Surrogate-model predictions

[ML-estimated HSE] HfO2 [Pca2_1, #29], complex of O-site N and Hf-site In (N(O)–In(Hf)): binding energy (neutral pair from neutral constituents, positive = bound) = 1.61 eV